monoclinic IrSe2 (iridium diselenide) in C2/m was studied in ML-PBEsol with spin–orbit coupling, where its intrinsic resistivity at 300 K equals 58 μΩ-cm. monoclinic Y6C3O2 in C2/m was studied in ML-r²SCAN, where its intrinsic resistivity at 300 K equals 39.0 μΩ-cm. Within ML-PBEsol, monoclinic Ni6In5Al in P2/m is found to have an intrinsic resistivity at 300 K of 7.2 μΩ-cm. Within ML-PBEsol, MnPdP in P-62m is found to have an intrinsic resistivity at 300 K of 81 μΩ-cm. cubic Dy2Zr10AlIn6Cu in Fm-3m was studied in ML-PBEsol, where its intrinsic resistivity at 300 K equals 125 μΩ-cm. Within ML-r²SCAN, cubic Hf3In in Pm-3m is found to have an intrinsic resistivity at 300 K of 36.2 μΩ-cm. orthorhombic Ba2Ca5CuNiGe in Cmce was studied in ML-r²SCAN, where its intrinsic resistivity at 300 K equals 73 μΩ-cm. Within ML-r²SCAN, orthorhombic KCd2 in Imma is found to have an intrinsic resistivity at 300 K of 31.7 μΩ-cm. rhombohedral InGaCu8Ni2 in R-3m was studied in ML-r²SCAN, where its intrinsic resistivity at 300 K equals 8.5 μΩ-cm. Within ML-r²SCAN, KIn20Co2Tc in I4/mmm is found to have an intrinsic resistivity at 300 K of 63 μΩ-cm. La3SnC in Pm-3m was studied in ML-PBEsol with spin–orbit coupling, where its intrinsic resistivity at 300 K equals 71 μΩ-cm. Within ML-r²SCAN, tetragonal Hf2Bi2Pb in P4/mbm is found to have an intrinsic resistivity at 300 K of 70 μΩ-cm. cubic Hg4IrPt in Pn-3m was studied in ML-PBEsol with spin–orbit coupling, where its intrinsic resistivity at 300 K equals 32.7 μΩ-cm. Within ML-r²SCAN, monoclinic LaCu2Hf2 in C2/m is found to have an intrinsic resistivity at 300 K of 76 μΩ-cm. Within ML-PBEsol, tetragonal Y2AlNi2Ge4Se9 in P4mm is found to have an intrinsic resistivity at 300 K of 74 μΩ-cm. TaVGe2 in Pm was studied in ML-r²SCAN, where its intrinsic resistivity at 300 K equals 68 μΩ-cm.